Approximate values from a learned model for known or invented materials (not calculations).

LaNiCu$_{4}$ intermetallic (F-43m, No. 216) by ML-r2SCAN => density of states at the Fermi level with spin-orbit coupling 0.529 per eV per atom